Estimated by a model fitted to DFT

| Crystal | Case | Theory | Remark | Location of ε(0/-1) above the valence band edge [eV] |
|---|---|---|---|---|
| 4H-SiC | Ti at a site normally held by Si directly beside Mg at a site normally held by C | surrogate HSE06 | shallow levels aren't counted | 1.62 |